Estimated by a model fitted to DFT

1. cubic Ti$_3$InN (110) covered by cubic NdMg$_2$ (111): estimated r2SCAN+rVV10 work of separation 2.75 J/m²
2. Pt (111)–MgTiO$_3$ (0001) interface: estimated r2SCAN+rVV10 (remark: this method failed a lab check: a work of adhesion's change between two substrates) work of separation 1.01 J/m²